Compound, Symmetry, Theory, Bulk elastic modulus [GPa]
SrPdWO₆, P312, ML-r²SCAN, 103
Fe₁₀Ir₁₇, F4̄3m, ML-r²SCAN, 273
Ba₂HfSe₄, I4/mmm, ML-r2SCAN+rVV10, 55
Fe₃Nb₆O₁₄, P1̄, ML-r2SCAN+U, 170
Hf₅Sb₃, P6₃/mcm, ML-PBEsol, 130
Cu₃SiO₅, I4̄2m, ML-r²SCAN, 134
Hf₂₅Al₃Zn₁₂In₂Sn₈, P4/mmm, ML-r²SCAN, 116
CdIn4As4Se, Cm, ML-r2SCAN+rVV10, 58
V₂SiTe₄, P1̄, ML-r2SCAN+rVV10, 35
BaCaPd₂, Amm2, ML-r²SCAN, 40
Al₂BC₂F, Pnma, ML-r²SCAN, 110
Cu₅ZrP₆, C2/m, ML-r²SCAN, 121